Lu3InO6 in Ia-3 was studied in ML-r²SCAN+U, where its energy of formation equals -3.41 eV/atom. TiRh₂Sn₂ in Pmmn was studied in ML-r2SCAN, where its energy of formation equals -0.63 eV/atom. Within ML-HSEsol, CsAgSnTe₃ in Cmcm is found to have an energy of formation of -0.49 eV/atom. Tl₂Pu₃SbO₁₂ in Cc was studied in ML-r²SCAN+U, where its energy of formation equals -2.26 eV/atom. Within ML-r2SCAN, Sr2NiMg in Pnma is found to have an energy of formation of 0.02 eV/atom. Within ML-r2SCAN, Hf₃MnRh₂ in P4/mmm is found to have an energy of formation of -0.65 eV/atom. BaY₂Mg₂C₃ in Pm was studied in ML-r2SCAN, where its energy of formation equals -0.16 eV/atom. BaSF₆ in C2 was studied in ML-r2SCAN, where its energy of formation equals -2.67 eV/atom.